These calculated values have been blurred a little, so none is exact

monoclinic hafnium oxide in P2$_{1}$/c, Sn atom occupying a Hf lattice site paired with a W atom occupying a Hf lattice site / approximate hybrid DFT (HSE06) / (2−/3−) triple acceptor level above the valence band 5.37 eV